La₂OSeCl₂ (P6₃/m) (at a temperature of 300 K) was studied in ML-r2SCAN meta-GGA, where its 50% quantile of the κL-weighted phonon frequency distribution equals 45.1 cm-1.
KAgThSe3 (Cmcm) (at 300 K) was studied in ML-r2SCAN+rVV10, where its 50% quantile of the κL-weighted phonon frequency distribution equals 33.0 cm-1.
Cu₂HgSiO₅ (C2/m) (at a temperature of 300 K) was studied in ML-r2SCAN+U, where its 50% quantile of the κL-weighted phonon frequency distribution equals 50.4 cm-1.
Within ML-r2SCAN meta-GGA, Sr₄LiCe₂H₁₇ (R3) (at a temperature of 300 K) is found to have a 50% quantile of the κL-weighted phonon frequency distribution of 48.2 cm-1.
Within ML-r2SCAN+U, BaMgO₂ (P3₁21) (at a temperature of 300 K) is found to have a 50% quantile of the κL-weighted phonon frequency distribution of 43.4 cm-1.
Within ML-r2SCAN meta-GGA, Sr₄Ca₂Ce₃H₂₄ (Ibca) (at a temperature of 300 K) is found to have a 50% quantile of the κL-weighted phonon frequency distribution of 58.8 cm-1.
YAuSnTe₃ (Pnma) (at a temperature of 300 K) was studied in ML-r2SCAN+rVV10, where its 50% quantile of the κL-weighted phonon frequency distribution equals 25.9 cm-1.
BaNa₂Sn₂Sb₄O₁₄ (Cc) (at a temperature of 300 K) was studied in ML-r2SCAN meta-GGA, where its 50% quantile of the κL-weighted phonon frequency distribution equals 43.2 cm-1.
Within ML-r2SCAN meta-GGA, CaRe(BO₃)₂ (R-3) (at a temperature of 300 K) is found to have a 50% quantile of the κL-weighted phonon frequency distribution of 73.6 cm-1.
Ba₉Sr₆Ac₃Sc₂In₅S₃₀ (R-3c) (at a temperature of 300 K) was studied in ML-r2SCAN+rVV10, where its 50% quantile of the κL-weighted phonon frequency distribution equals 30.9 cm-1.
Within ML-r2SCAN+rVV10, Th2SeS3 (P-3m1) (at 300 K) is found to have a 50% quantile of the κL-weighted phonon frequency distribution of 37.1 cm-1.
BeSi2Ag2Sb4Te11 (I-42m) (at 300 K) was studied in ML-r2SCAN+rVV10, where its 50% quantile of the κL-weighted phonon frequency distribution equals 21.4 cm-1.
Sr3CoBiO6 (R-3c) (at 300 K) was studied in ML-r2SCAN+U, where its 50% quantile of the κL-weighted phonon frequency distribution equals 53.8 cm-1.
Within ML-r2SCAN meta-GGA, lanthanum disilicate (P2₁/c) (at a temperature of 300 K) is found to have a 50% quantile of the κL-weighted phonon frequency distribution of 51.7 cm-1.
Within ML-r2SCAN+rVV10, Ga3Se4 (C2/m) (at 300 K) is found to have a 50% quantile of the κL-weighted phonon frequency distribution of 42.6 cm-1.
Within ML-r2SCAN+U, BaSrBiO₄ (Cc) (at a temperature of 300 K) is found to have a 50% quantile of the κL-weighted phonon frequency distribution of 39.3 cm-1.